To the reader: each result here is what a machine-learned model estimates the named functional would give, not a calculation or measurement. Some random noise has been added.

Property: solute segregation energy (energy with the dopant at its preferred interface site less that with it in the semiconductor); system: As on the Si sublattice at the Si(001) face beneath a layer of TiCu (remark: an idealized interface); ML-estimated r2SCAN value: about -1.0 eV.
As for an interstitial Pt atom at the YRh/Si(001) interface (remark: an idealized interface), the dopant segregation energy (best interface site relative to the semiconductor interior, negative if the interface is preferred) with ML-estimated r2SCAN comes out at -2.0 eV.
With exchange and correlation described by ML-estimated r2SCAN, the segregation energy per dopant atom for the V3Pd/Si(111) heterointerface hosting one Au atom in an interstitial position (remark: an idealized interface) is -3.2 eV.
Based on ML-estimated r2SCAN, the segregation energy (minimum dopant energy over interface sites minus its energy within the semiconductor) for a substitutional Sn atom at the boundary between Si(110) and a film of Ti2Pd (remark: an idealized interface) is estimated at -1.1 eV.
Applied to substitutional Mg at the interface that Si(111) forms with Mo3Si (remark: an idealized interface), ML-estimated r2SCAN gives the segregation energy per dopant atom as -3.0 eV.
Our ML-estimated r2SCAN estimate of the bulk-to-interface segregation energy for one In atom in place of a host Ge atom in the interfacial region of TiAl (L10)/Ge(111) (remark: an idealized interface) is -1.2 eV.
